Estimates, from a fitted model

# ML-estimated elastic stiffness constant C33 [GPa]
CrGe2 is 245
PbRuAlCs4O7 is 83
Ni4InHo7Ge12 is 170
AlAsS4 is 35.6
Br5O6 is 35.3
F4GdLi is 155
ZnCaC2O6 is 119
CoHF is 122
AlN0.94O0.06 is 367
ReB1.98Ga0.02 is 1003
Ni0.99Mn0.01O2H2 is 62
SmNaF4 is 134
PbMgSeO4 is 113
Rh2Ru3 is 539
BiNa5F8 is 78
Sn6Li is 75